Q: What does ML-r2SCAN+rVV10 give for glassy As₃₃Si₂₈Te₃₉ (remark: a learned potential made the glass)?
A: The modulus of elasticity in tension is 23.7 GPa.

Q: What does ML-r2SCAN+rVV10 give for glassy Sc₀.₆₇Ga₀.₂₈Pb₀.₀₅O₁.₄₇₅ (remark: a learned potential made the glass)?
A: The modulus of elasticity in tension is 121 GPa.

Task: estimate the ML-r2SCAN meta-GGA result for melt-quenched amorphous Al₅₉Mo₃₅Ni₆ (remark: a learned potential made the glass; the modulus is about 15% above a fully relaxed glass's).
Answer: modulus of elasticity in tension 152 GPa

Task: estimate the ML-r2SCAN+rVV10 result for glassy Al₀.₅₇Si₀.₄₃OxNy (N/(N+O) = 0.44) (remark: a learned potential made the glass).
Answer: modulus of elasticity in tension 179 GPa

Q: What does ML-r2SCAN meta-GGA give for melt-quenched amorphous B₂₅Co₅₀Ti₁₁W₁₄ (remark: a learned potential made the glass; the modulus is about 15% above a fully relaxed glass's)?
A: The modulus of elasticity in tension is 209 GPa.

Q: What does ML-r2SCAN+rVV10 give for amorphous Si73Zn27 oxide (remark: a learned potential made the glass)?
A: The modulus of elasticity in tension is 61 GPa.

Task: estimate the ML-r2SCAN meta-GGA result for melt-quenched amorphous Al₁₇Fe₆₈Si₁₅ (remark: a learned potential made the glass; the modulus is about 15% above a fully relaxed glass's).
Answer: modulus of elasticity in tension 151 GPa

Q: What does ML-r2SCAN+rVV10 give for amorphous Zr59W41 oxide (remark: a learned potential made the glass)?
A: The modulus of elasticity in tension is 77 GPa.

Q: What does ML-r2SCAN+rVV10 give for glassy Zr₀.₇₈Al₀.₂₂OxNy (N/(N+O) = 0.29) (remark: a learned potential made the glass)?
A: The modulus of elasticity in tension is 150 GPa.

Task: estimate the ML-r2SCAN+rVV10 result for melt-quenched amorphous As₃₇Ga₃₁Nb₃₂ (remark: a learned potential made the glass).
Answer: modulus of elasticity in tension 95 GPa

Q: What does ML-r2SCAN meta-GGA give for melt-quenched amorphous B₁₂Co₇₂La₁₆ (remark: a learned potential made the glass; the modulus is about 15% above a fully relaxed glass's)?
A: The modulus of elasticity in tension is 89 GPa.

Q: What does ML-r2SCAN meta-GGA give for melt-quenched amorphous Co₅₅Si₂₃Zr₂₂ (remark: a learned potential made the glass; the modulus is about 15% above a fully relaxed glass's)?
A: The modulus of elasticity in tension is 157 GPa.

Q: What does ML-r2SCAN+rVV10 give for glassy Ta₀.₉₄Al₀.₀₆OxNy (N/(N+O) = 0.26) (remark: a learned potential made the glass)?
A: The modulus of elasticity in tension is 121 GPa.

Task: estimate the ML-r2SCAN+rVV10 result for glassy Al₀.₅₈Hf₀.₄₂OxNy (N/(N+O) = 0.48) (remark: a learned potential made the glass).
Answer: modulus of elasticity in tension 173 GPa

Task: estimate the ML-r2SCAN+rVV10 result for glassy Si₀.₄₈Ca₀.₃₅B₀.₀₉P₀.₀₈O₁.₆₄₅ (remark: a learned potential made the glass).
Answer: modulus of elasticity in tension 63 GPa

Task: estimate the ML-r2SCAN+rVV10 result for non-crystalline Si-In-Al-O (cation ratio Si:In:Al = 79:15:6) (remark: a learned potential made the glass).
Answer: modulus of elasticity in tension 67 GPa

Task: estimate the ML-r2SCAN+rVV10 result for glassy Se₅₃Si₂₂Ti₂₅ (remark: a learned potential made the glass).
Answer: modulus of elasticity in tension 36.5 GPa

Q: What does ML-r2SCAN+rVV10 give for amorphous La15Te85 (remark: a learned potential made the glass)?
A: The modulus of elasticity in tension is 22.6 GPa.

Task: estimate the ML-r2SCAN+rVV10 result for glassy Pb₀.₅₆Mg₀.₄₄O (remark: a learned potential made the glass).
Answer: modulus of elasticity in tension 48.0 GPa

Q: What does ML-r2SCAN+rVV10 give for amorphous Ti39Ta29Hf20Y12 oxide (remark: a learned potential made the glass)?
A: The modulus of elasticity in tension is 116 GPa.

Q: What does ML-r2SCAN meta-GGA give for glassy B₅₉Ni₃₈Ti₃ (remark: a learned potential made the glass; the modulus is about 15% above a fully relaxed glass's)?
A: The modulus of elasticity in tension is 200 GPa.

Task: estimate the ML-r2SCAN+rVV10 result for glassy Ga₃₉Ge₄S₉Se₄₈ (remark: a learned potential made the glass).
Answer: modulus of elasticity in tension 40.3 GPa

Task: estimate the ML-r2SCAN+rVV10 result for amorphous Ga63In37 oxide (remark: a learned potential made the glass).
Answer: modulus of elasticity in tension 114 GPa

Task: estimate the ML-r2SCAN+rVV10 result for glassy S₁₃Sb₆₅Te₂₂ (remark: a learned potential made the glass).
Answer: modulus of elasticity in tension 26.0 GPa